## ZrN(100)/AgI(110) junction
ML-r²SCAN+rVV10 results
minimum atom–atom distance between film and substrate: 2.82 angstrom

## F-43m CuI(110) on P42/mnm IrO2(110)
ML-r²SCAN+rVV10 results
minimum atom–atom distance between film and substrate: 1.91 angstrom

## BaAg5(0001)/cubic C(110) junction, fit 4
ML-r²SCAN+rVV10 results
minimum atom–atom distance between film and substrate: 2.23 angstrom

## YGe3(010)/NdMg2(111) junction
ML-r²SCAN+rVV10 results
minimum atom–atom distance between film and substrate: 2.67 angstrom

## Fm-3m TbAs(100) on Pnma SrSnO3(010)
ML-r²SCAN+rVV10 results
minimum atom–atom distance between film and substrate: 2.33 angstrom

## I4/mmm In(001) on I-4 Cu2ZnSnS4(100)
ML-r²SCAN+rVV10 results
minimum atom–atom distance between film and substrate: 2.57 angstrom

## Sn(100)/Ta2O5(111) junction
ML-r²SCAN+rVV10 results
minimum atom–atom distance between film and substrate: 2.24 angstrom

## R-3m B6O(01-12) on Pnma PtSi(011), fit 2
ML-r²SCAN+rVV10 results
minimum atom–atom distance between film and substrate: 1.82 angstrom

## P-6m2 LiPd(10-11) on C2/m Ga2O3(100)
ML-r²SCAN+rVV10 results
minimum atom–atom distance between film and substrate: 1.91 angstrom

## ScNiBi(110)/t-HfO2(101) junction
ML-r²SCAN+rVV10 results
minimum atom–atom distance between film and substrate: 1.97 angstrom

## I4/m Ba2CaWO6(112) on Pnma MoO3(100), fit 2
ML-r²SCAN+rVV10 results
minimum atom–atom distance between film and substrate: 2.31 angstrom

## AlN(11-20)/SrBi2Ta2O9(100) junction
ML-r²SCAN+rVV10 results
minimum atom–atom distance between film and substrate: 1.76 angstrom